Formula  Space group  Method  Result
NiSe3Zn2  Cmc21, no. 36  ML-r²SCAN  Young's modulus 66 GPa
Ag8GeO12Si3  P1, no. 1  ML-r²SCAN  maximum phonon frequency 1012 1/cm
Mg6NiS8Zn  P4/mmm, no. 123  ML-r2SCAN+U and HSE06  R (below Eg) 0.164
FeN2Zn  I-42d, no. 122  ML-r²SCAN  reflection dip wavelength λ_dip 550 nm